SrV₃O₈(001) slab [P2₁/m], from the bulk band edges / ML-DFT-HSE06 / IP 7.02 eV
GaCuPt4 [Fm-3m], (210) surface / ML-DFT-r2SCAN / work function Φ 5.04 eV
P4/nmm WO₃(001)/Pnnm FeP₂(010) interface / ML-r2SCAN+rVV10 (remark: this method failed a lab check) / work of interfacial separation 0.86 J/m^2
Sc₄Te₃O₃ [Fmm2] / ML-r2SCAN+rVV10 / ΔEf -2.61 eV/atom
LiSAF (LiSAF), temperature: 300 / ML-DFT-r2SCAN / directionally averaged lattice thermal conductivity κl at 300 K for a monoisotopic composition (Peierls–Boltzmann equation, r2SCAN) 2.62 W/(m·K)
amorphous SiO₂/HfO₂ interface modified by an oxide layer of 75 at.% Nb and 25 at.% Eu on a cation basis / ML-DFT-r2SCAN (remark: a learned potential made the glass; this method failed a lab check; the HfO2 is largely crystalline) / shift in threshold voltage -0.209 V
I4/mmm TiAl₃(112)/R3̄m Sb₂Te₃(0001) / ML-r2SCAN+rVV10 with HSE06 band edges (remark: this method failed a lab check) / Schottky barrier to the conduction band -0.23 eV
Ba₃Sr₂Mg₃Pd₂ [C2/m] / ML-DFT-r2SCAN / room-temperature resistivity 64 μΩ·cm
Sr₀.₅Pb₀.₅Zr₀.₅Sn₀.₅O₃/Ba₀.₅Pb₀.₅SnO₃ interface, coherently strained to (001)-oriented PrScO₃ / an ML model of a dielectric-dependent hybrid + SOC (remark: this method failed a lab check) / Ev(Sr₀.₅Pb₀.₅Zr₀.₅Sn₀.₅O₃) - Ev(Ba₀.₅Pb₀.₅SnO₃) 0.66 eV
melt-quenched amorphous C₃₆Sb₈Te₅₆ / ML-r2SCAN with HSE06's shift (remark: a learned potential made the glass; this method failed a lab check) / estimated optical band gap (Tauc) 1.11 eV
TaScS₄ [C2/m] / ML-r2SCAN+rVV10 / ΔEf -1.53 eV/atom
I4/mmm ZrAl₃(001)/I4/mmm SrO₂(001) interface / ML-r2SCAN+rVV10 (remark: this method failed a lab check) / work of interfacial separation 6.25 J/m^2